GaCa2Si (space group Amm2) by ML-r2SCAN meta-GGA → DOS(EF) 0.279 per eV per atom
Y2GeO5 (10-1) (C2/c)/CdTe (111)B (F-43m) heterojunction by ML-r2SCAN+rVV10 with HSE06 band edges → CBO (Y2GeO5 relative to CdTe) 1.67 eV
PuPa2MgO8 (space group I-4m2) by ML-r2SCAN shifted to the HSE06 gap → birefringence Δn at 589 nm 0.033
GeSr2F7 (space group C2/m) by ML-r2SCAN shifted to the HSE06 gap → long-wavelength index of refraction 1.521